Output of a DFT surrogate:

Task: estimate the ML-r²SCAN+rVV10 result for amorphous W43In28Si23Cu6 oxide (remark: a learned potential made the glass).
Answer: Young's modulus 51.1 GPa

Task: estimate the ML-r²SCAN+rVV10 result for hafnium boron aluminum silicon oxynitride glass (B/(Hf+B+Al+Si) = 0.29, Al/(Hf+B+Al+Si) = 0.29, Si/(Hf+B+Al+Si) = 0.11, N/(N+O) = 0.28) (remark: a learned potential made the glass).
Answer: Young's modulus 131 GPa

Task: estimate the ML-r²SCAN+rVV10 result for amorphous Hf54Si42Sr4 oxide (remark: a learned potential made the glass).
Answer: Young's modulus 99 GPa

Q: What does ML-r²SCAN+rVV10 give for Si$_{0.49}$B$_{0.39}$P$_{0.12}$O$_{1.86}$ glass (remark: a learned potential made the glass)?
A: The Young's modulus is 45.2 GPa.

Task: estimate the ML-r²SCAN+rVV10 result for Hf$_{0.72}$Lu$_{0.22}$Y$_{0.06}$O$_{1.86}$ glass (remark: a learned potential made the glass).
Answer: Young's modulus 141 GPa

Q: What does ML-r²SCAN+rVV10 give for amorphous Si82Nb11Ge7 oxide (remark: a learned potential made the glass)?
A: The Young's modulus is 61 GPa.

Q: What does ML-r²SCAN+rVV10 give for amorphous Au74Hf20La6 oxide (remark: a learned potential made the glass)?
A: The Young's modulus is 68 GPa.

Q: What does ML-r²SCAN+rVV10 give for Al$_{0.55}$Bi$_{0.45}$O$_{1.5}$ glass (remark: a learned potential made the glass)?
A: The Young's modulus is 79 GPa.